Machine-learning estimates, not calculations

formula, method, remark, work per unit area to separate the interface into two free surfaces [J/m2]
I41/amd Sn(110) on R-3m B6As(10-11), surrogate r²SCAN+rVV10, this method failed a lab check: work of separation, 2.16
film of YRh2 (100) on TbMg (100), surrogate r²SCAN+rVV10, -, 3.61
film of ScNi2 (100) on NaMgF3 (101), surrogate r²SCAN+rVV10, this method failed a lab check: work of separation, 1.09
film of Al (111) on KSmS2 (10-14), surrogate r²SCAN+rVV10, this method failed a lab check: work of separation, 0.66